| Formula | Symmetry | Case | Functional | Remark | Result |
|---|---|---|---|---|---|
| TcSr2LiO6 | I4/m, no. 87 | (231) surface plane | ML-DFT (r2SCAN) | - | ionization energy 5.59 eV |
| SnMn2Sr3O9 | P2_1, no. 4 | (10-1) surface plane | ML-r2SCAN+U | - | ionization energy 5.68 eV |
| amorphous Ge0.83Zn0.17O1.644N0.124 | - | - | ML-DFT (r2SCAN) | a learned potential made the glass | static dielectric constant 7.8 |
| SnSe(010) [Cmcm] on a cubic C(110) substrate, lattice match 2 | - | - | ML-r2SCAN+rVV10 with HSE06 band edges | - | valence offset (film less substrate) 1.09 eV |
| Ag3PS4 | Pmn21 | Ag migration by the interstitial mechanism, charge: 1, path: the easiest | ML-r2SCAN on a learned potential's paths | - | migration barrier 0.14 eV |
| RhBiS2 | R-3m, no. 166 | (0001) surface plane | ML-DFT (r2SCAN) | - | adsorption energy of F by r2SCAN -0.44 eV |
| SiO2/Pt3Si interface | - | - | ML-DFT (r2SCAN) | a learned potential made the glass; this method failed a lab check | effective work function 4.92 eV |
| Fe3P4O14 | P1, no. 1 | (1-10) surface plane, from the bulk band edges | ML-hybrid DFT (HSE06) | - | ionization energy 7.71 eV |
| 2L-TaSe2 (SG 160) | - | - | ML-r2SCAN+rVV10 | this method failed a lab check | work of separation 0.359 J/m² |
| PbSnO3/PbZr0.75Sn0.25O3 on PrScO3(001) | - | - | an ML model of a dielectric-dependent hybrid+SOC | this method failed a lab check | hole barrier from the first layer into the second -0.17 eV |
| Be2Sr2F9 | Pnma, no. 62 | neutral strontium vacancy defect (VSr), strontium chemical potential at its upper limit | ML-DFT (r2SCAN) | - | defect formation energy 14.46 eV |
| V11CaSi2O27 | P2_1/m, no. 11 | (11-1) surface plane, from the bulk band edges | ML-hybrid DFT (HSE06) | - | ionization energy 6.77 eV |
| PuNa8Se6 | F222, no. 22 | - | ML-DFT (r2SCAN) | - | hole mass 3.5 m_e |
| V2AcGdO8 | I-4m2, no. 119 | (001) surface plane | ML-DFT (r2SCAN) | - | ionization energy 7.08 eV |
| crystalline NbCdC2 on amorphous ZrO2 | - | - | ML-DFT (r2SCAN) | a learned potential made the glass | unrelaxed work of separation 2.02 J/m² |
| amorphous Si0.69Sc0.19La0.12O1.252N0.395 | - | - | an ML model of a learned potential | - | density 3.30 g/cm³ |
| Sn(101)/single-layer SnSe contact | - | - | ML-r2SCAN+rVV10 with HSE06 band edges | this method failed a lab check | electron barrier 0.74 eV |
| MnIrTa | Imm2, no. 44 | - | ML-DFT (r2SCAN) | - | bulk modulus 219 GPa |
| GeSi | F-43m | Ga on Si's site | ML-r2SCAN with HSE06 band edges | further charges may be stable | transition level above valence band (0/-1) 0.03 eV |
| Si | Cmcm, no. 63 | substitutional phosphorus impurity (PSi) | ML-r2SCAN with HSE06 band edges | further charges may be stable | transition level above valence band (0/-1) 1.26 eV |
| Al4RhMg | Cm, no. 8 | - | ML-DFT (r2SCAN) | - | energy of formation -0.43 eV/atom |
| monolayer SnO on Sn(101) | - | - | ML-r2SCAN+rVV10 with HSE06 band edges | this method failed a lab check | electron barrier 1.80 eV |
| amorphous Y57Ti29N14 oxynitride with 45% N | - | - | ML-r2SCAN+rVV10 | a learned potential made the glass | formation energy -2.69 eV/atom |
| Nd3US6Cl3 | Pbam | - | ML-DFT (r2SCAN) | - | electronic permittivity 6.65 |
| FeSr2S3 | Pnma, no. 62 | substitutional manganese impurity at the iron site (MnFe), in the growth regime where the defect forms most readily | ML-r2SCAN with HSE06 band edges | further charges may be stable | formation energy with Fermi level in mid gap 0.11 eV |
| ZnSrS2 | Cmc2_1, no. 36 | - | ML-DFT (r2SCAN) | - | mean electron mass 0.32 m_e |
| W2LaAs5 | P1, no. 1 | - | ML-r2SCAN+rVV10 | - | shear modulus 64 GPa |
| Rh16Sn8Zn4Ca3V | P1, no. 1 | - | ML-hybrid DFT (HSE06) | - | estimated band gap 0.00 eV |
| amorphous Ga0.61Si0.39O0.938N0.505 | - | - | ML-DFT (r2SCAN) | a learned potential made the glass | estimated gap with tail states 2.67 eV |
| AgIn5Te8 | P-42m | Te on In's site | ML-r2SCAN+rVV10 with HSE06 band edges | further charges may be stable | transition level above valence band (+1/0) 0.36 eV |
| β-CaB4O7 | - | boron vacancy defect (VB), in the growth regime where the defect forms most readily | ML-r2SCAN with HSE06 band edges | further charges may be stable | formation energy with Fermi level in mid gap -0.11 eV |
| interface between Na(110) and ZnGa2O4(001) | - | - | ML-r2SCAN+rVV10 with HSE06 band edges | - | electron barrier 0.10 eV |